Estimates for ideal, clean interfaces

Formula  Functional  Ideal work of separation [J m⁻²]
I4/mcm Mo2B(211) on Pm-3m AuZn(100)  ML-predicted r2SCAN+rVV10  3.15
Pnnm CuSe$_{2}$(101) on top of Pm$\bar{3}$m AuZn(110)  ML-predicted r2SCAN+rVV10  0.97